Output of a DFT surrogate for real and hypothetical materials (not simulated directly):

crystal & space group & functional & hydrostatic bulk modulus [GPa] \\
\hline
HfTaNbSn5Ir3 & No. 146 & ML-r2SCAN & 143 \\
NaAlIrO6 & No. 163 & ML-r2SCAN & 55 \\